Surrogate-model predictions

o-HfO₂ (Pca2₁), Ca_Hf-Mg_Hf associate
functional: estimated HSE06
remark: shallow levels aren't counted
transition level above valence band (-2/-4): 1.89 eV

4H-SiC, F_Si-Crᵢ associate
functional: ML-HSE06
binding energy (positive if they attract) (F_Si(-1) + Cr_i(-1) → F_Si–Cr_i(-2)): 3.72 eV

α-Al₂O₃, Mg_Al-Sn_Al associate
functional: estimated HSE06
remark: shallow levels aren't counted
transition level above valence band (+1/0): 0.27 eV

wurtzite GaN (P6₃mc), Cl_N-S_N associate
functional: estimated HSE06
binding energy (positive if they attract) (Cl_N(0) + S_N(+1) → Cl_N–S_N(+1)): 0 eV

quartz (SiO₂) (P3₂21), P_Si-Liᵢ associate
functional: surrogate HSE06
binding energy (positive if they attract) (between neutral defects): 3.88 eV

β-Ga₂O₃ (C2/m), V_O-Beᵢ associate
functional: ML-estimated HSE06
remark: shallow levels aren't counted
transition level above valence band (+2/0): 3.98 eV

diamond cubic Si, complex of interstitial N and interstitial vanadium
functional: ML-predicted HSE06
binding energy (positive if they attract) (Fermi level at the valence band's top): 1.2 eV

monoclinic ZrO₂ (P2₁/c), Ca_Zr-Nᵢ associate
functional: surrogate HSE06
binding energy (positive if they attract) (Ca_Zr(-2) + N_i(+2) → Ca_Zr–N_i(0)): 1.47 eV